Estimates for ideal, clean interfaces

When BaS(100)/YNiSb(100) is calculated with estimated r2SCAN+rVV10, the interfacial work of separation is 1.4 J m⁻².
When Pb2ZrTiO6(110) [perovskite (100)]/PrBr3(10-11) is calculated with estimated r2SCAN+rVV10, the interfacial work of separation is 0.44 J m⁻².
When rhombohedral CuAlO2(01-12)/Co3O4(100) is calculated with estimated r2SCAN+rVV10, the interfacial work of separation is 1.76 J m⁻².
We ran estimated r2SCAN+rVV10 on Fm-3m YSb(100) on P63/mmc V2AlC(0001) and found that its interfacial work of separation is 2.6 J m⁻².
We ran estimated r2SCAN+rVV10 on tetragonal MoO2(100)/LaMg(100) and found that its interfacial work of separation is 2.95 J m⁻².
We ran estimated r2SCAN+rVV10 on ZnSiAs2(101)/AlInAs2(001) [zincblende (100)] and found that its interfacial work of separation is 0.85 J m⁻².
We ran estimated r2SCAN+rVV10 on Si(110)/PdS(101) and found that its interfacial work of separation is 2.1 J m⁻².
When Pm-3m FeCo(110) on P-421c Pd4S(100) is calculated with estimated r2SCAN+rVV10, the interfacial work of separation is 3.5 J m⁻².
We ran estimated r2SCAN+rVV10 on Pm-3m TiRe(110) on P-421c Pd4Se(001) and found that its interfacial work of separation is 4.79 J m⁻².
When Cu(100)/BaNiF6(10-10) is calculated with estimated r2SCAN+rVV10 (remark: this method failed a lab check: work of separation), the interfacial work of separation is 1.4 J m⁻².
When Pt2Si(112)/RuAl(100) is calculated with estimated r2SCAN+rVV10, the interfacial work of separation is 4.07 J m⁻².
When CoAl(110) on Sr-terminated SrHfO3(010) is calculated with estimated r2SCAN+rVV10 (remark: this method failed a lab check: a work of adhesion's change between two substrates), the interfacial work of separation is 0.95 J m⁻².
We ran estimated r2SCAN+rVV10 on Pd(111)/Bi12GeO20(100) (remark: this method failed a lab check: work of separation) and found that its interfacial work of separation is 1.34 J m⁻².
We ran estimated r2SCAN+rVV10 on monoclinic MoO2(10-1)/Sb2Te(0001) and found that its interfacial work of separation is 0.29 J m⁻².
We ran estimated r2SCAN+rVV10 on Cmcm ZrTe5(010) on P6222 NbGe2(10-11) and found that its interfacial work of separation is 1.01 J m⁻².
When Ni(100)/Pt2Ge3(201) is calculated with estimated r2SCAN+rVV10, the interfacial work of separation is 3.73 J m⁻².
When ScPtSb(110)/cubic LaAlO3(110) is calculated with estimated r2SCAN+rVV10, the interfacial work of separation is 1.64 J m⁻².
When TaP(103)/ZnO(10-10) is calculated with estimated r2SCAN+rVV10 (remark: this method failed a lab check: work of separation), the interfacial work of separation is 1.53 J m⁻².
We ran estimated r2SCAN+rVV10 on SrPd2(111)/InGaO3(0001) (remark: this method failed a lab check: work of separation) and found that its interfacial work of separation is 1.82 J m⁻².
We ran estimated r2SCAN+rVV10 on BaNbO3(110)/SrCN2(11-20) (remark: this method failed a lab check: work of separation) and found that its interfacial work of separation is 1.22 J m⁻².
We ran estimated r2SCAN+rVV10 on Ni2Si(101)/PbSe(111) (remark: this method failed a lab check: work of separation) and found that its interfacial work of separation is 1.27 J m⁻².
We ran estimated r2SCAN+rVV10 on LaSn3(110)/NdOCl(001) (remark: this method failed a lab check: work of separation) and found that its interfacial work of separation is 0.46 J m⁻².
We ran estimated r2SCAN+rVV10 on LaTe(100)/Ti5Al2C3(0001) and found that its interfacial work of separation is 1.89 J m⁻².
We ran estimated r2SCAN+rVV10 on ScSb(100)/HgCdO2(11-1) (remark: this method failed a lab check: work of separation) and found that its interfacial work of separation is 1.68 J m⁻².